ML-r2SCAN+U shifted to the HSE06 gap predicts that VFeCa$_2$F$_6$ (No. 139) has an optical absorption coefficient for vertical transitions at a wavelength of 589 nm of 0.0 per μm.
ML-r2SCAN shifted to the HSE06 gap gives AlMg$_2$SrN$_3$ (No. 58) an optical absorption coefficient for vertical transitions at a wavelength of 589 nm of 0.0 per μm.
ML-r2SCAN shifted to the HSE06 gap + SOC gives ReNa$_3$O$_5$ (No. 152) an optical absorption coefficient for vertical transitions at a wavelength of 589 nm of 0.0 per μm.
ML-r2SCAN shifted to the HSE06 gap predicts that Y$_2$(SO$_4$)$_3$ (yttrium sulfate) (No. 60) has an optical absorption coefficient for vertical transitions at a wavelength of 589 nm of 0.0 per μm.
ML-r2SCAN shifted to the HSE06 gap predicts that walstromite (Ca$_2$BaSi$_3$O$_9$) has an optical absorption coefficient for vertical transitions at a wavelength of 589 nm of 0.0 per μm.
ML-r2SCAN+U shifted to the HSE06 gap predicts that Co$_2$NiBaF$_8$ (No. 2) has an optical absorption coefficient for vertical transitions at a wavelength of 589 nm of 0.0 per μm.
ML-r2SCAN+rVV10 shifted to the HSE06 gap predicts that PaSn$_2$Fr$_3$S$_6$ (No. 12) has an optical absorption coefficient for vertical transitions at a wavelength of 589 nm of 0.0 per μm.
ML-r2SCAN+U+rVV10 shifted to the HSE06 gap gives VAlTiKCl$_9$ (No. 2) an optical absorption coefficient for vertical transitions at a wavelength of 589 nm of 0.1 per μm.
ML-r2SCAN shifted to the HSE06 gap predicts that PuCaNa$_2$O$_6$ (No. 14) has an optical absorption coefficient for vertical transitions at a wavelength of 589 nm of 0.0 per μm.
ML-r2SCAN+rVV10 shifted to the HSE06 gap gives GeN$_4$H$_{10}$F$_6$ (No. 4) an optical absorption coefficient for vertical transitions at a wavelength of 589 nm of 0.0 per μm.
ML-r2SCAN+rVV10 shifted to the HSE06 gap predicts that Al$_3$YCl$_{12}$ (No. 151) has an optical absorption coefficient for vertical transitions at a wavelength of 589 nm of 0.0 per μm.
ML-r2SCAN shifted to the HSE06 gap predicts that KNbTeO6 (P-31c) has an optical absorption coefficient for vertical transitions at a wavelength of 589 nm of 0.0 per μm.
ML-r2SCAN shifted to the HSE06 gap + SOC gives HgEr$_2$S$_4$ (No. 227) an optical absorption coefficient for vertical transitions at a wavelength of 589 nm of 4.8 per μm.
ML-r2SCAN+U shifted to the HSE06 gap gives AlSr$_2$O$_3$F (No. 129) an optical absorption coefficient for vertical transitions at a wavelength of 589 nm of 0.0 per μm.
ML-r2SCAN+rVV10 shifted to the HSE06 gap gives SnMgLi$_2$Se$_4$ (No. 121) an optical absorption coefficient for vertical transitions at a wavelength of 589 nm of 0.0 per μm.
ML-r2SCAN+rVV10 shifted to the HSE06 gap predicts that CaPbBr4 (P2/m) has an optical absorption coefficient for vertical transitions at a wavelength of 589 nm of 0.0 per μm.
ML-r2SCAN shifted to the HSE06 gap predicts that PuCaLiSe$_5$ (No. 15) has an optical absorption coefficient for vertical transitions at a wavelength of 589 nm of 20.3 per μm.
ML-r2SCAN+rVV10 shifted to the HSE06 gap predicts that C$_{15}$H$_{14}$ClN$_5$O$_4$ (No. 15) has an optical absorption coefficient for vertical transitions at a wavelength of 589 nm of 0.0 per μm.
ML-r2SCAN+rVV10 shifted to the HSE06 gap gives ZnNb$_7$Be$_3$Rb$_{21}$Po$_{32}$ (No. 217) an optical absorption coefficient for vertical transitions at a wavelength of 589 nm of 14.4 per μm.
ML-r2SCAN shifted to the HSE06 gap predicts that IrPdCaO$_6$ (No. 149) has an optical absorption coefficient for vertical transitions at a wavelength of 589 nm of 11.2 per μm.
ML-r2SCAN shifted to the HSE06 gap gives HgRuB$_2$O$_6$ (No. 167) an optical absorption coefficient for vertical transitions at a wavelength of 589 nm of 6.3 per μm.
ML-r2SCAN+U+rVV10 shifted to the HSE06 gap gives IrNiV$_2$Rb$_2$Cs$_4$Cl$_{17}$ (No. 36) an optical absorption coefficient for vertical transitions at a wavelength of 589 nm of 0.0 per μm.
ML-r2SCAN shifted to the HSE06 gap gives KCsH$_2$S$_2$O$_8$ (No. 14) an optical absorption coefficient for vertical transitions at a wavelength of 589 nm of 0.0 per μm.
ML-r2SCAN shifted to the HSE06 gap predicts that LuScTaNbO8 (C2/c) has an optical absorption coefficient for vertical transitions at a wavelength of 589 nm of 0.0 per μm.
ML-r2SCAN shifted to the HSE06 gap gives Sr2TaO3N (Cmcm) an optical absorption coefficient for vertical transitions at a wavelength of 589 nm of 2.3 per μm.
ML-r2SCAN+rVV10 shifted to the HSE06 gap gives BeAl2Sn2N4 (P1) an optical absorption coefficient for vertical transitions at a wavelength of 589 nm of 3.6 per μm.
ML-r2SCAN shifted to the HSE06 gap gives Ga3AlSe4 (P63mc) an optical absorption coefficient for vertical transitions at a wavelength of 589 nm of 0.1 per μm.
ML-r2SCAN shifted to the HSE06 gap gives AgLi$_2$SbTe$_3$S (No. 4) an optical absorption coefficient for vertical transitions at a wavelength of 589 nm of 17.1 per μm.
ML-r2SCAN+rVV10 shifted to the HSE06 gap predicts that C$_5$H$_5$AgO$_4$ (No. 4) has an optical absorption coefficient for vertical transitions at a wavelength of 589 nm of 0.0 per μm.
ML-r2SCAN+rVV10 shifted to the HSE06 gap gives H$_{23}$C$_{24}$S$_2$BrN$_4$O$_{11}$ (No. 2) an optical absorption coefficient for vertical transitions at a wavelength of 589 nm of 0.0 per μm.
ML-r2SCAN+rVV10 shifted to the HSE06 gap gives C$_6$H$_8$O$_5$ (No. 13) an optical absorption coefficient for vertical transitions at a wavelength of 589 nm of 0.0 per μm.
ML-r2SCAN+rVV10 shifted to the HSE06 gap predicts that Rb2NaInCl6 (Fm-3m) has an optical absorption coefficient for vertical transitions at a wavelength of 589 nm of 0.0 per μm.